# Surrogate-model predictions for possibly hypothetical materials

Calculations on a vacant zinc site (VZn) in InZn2PN4 (space group I-4) with ML-DD-RSH-CAM (remark: further charges may be stable) yield a donor level (+/0) above E_v of 0.82 eV.
With an ML model of a dielectric-dependent hybrid+SOC, we obtain for the interface of β-(InxGa1−x)2O3 (x = 0.125) with β-(AlxIn1−x)2O3 (x = 0.75), (001) orientation, at the in-plane lattice constant of β-Al0.5Ga1.5O3 (remark: this method failed a lab check) a valence band lineup (first layer measured from the second layer) of 0.26 eV.